Estimated by a model fitted to DFT

orthorhombic LaYO3(100) covered by hexagonal PdTe(10-10) by surrogate r2SCAN+rVV10 (remark: this method failed a lab check: work of separation) → ideal work of separation (W_sep) 0.7 J m⁻²